formula	space group	theory	remark	result
La₃Ce₄Al₂Si₃Ir₃	Cmcm	ML-r2SCAN	-	spectral reflectance R(λ) at 550 nm 49 %
AuSbO₄	C2/c	ML-r2SCAN shifted to the HSE06 gap	-	Δn(λ → ∞) 0.23
NdKTe₄	P4/nbm	ML-HSE06	4f levels left out	estimated band-gap energy (incl. SOC) 0.7 eV
Pt₂Sn₁₂Cu₄₆Y₉La₃	P3m1	ML-PBEsol	-	calculated density 8.7 g/cm^3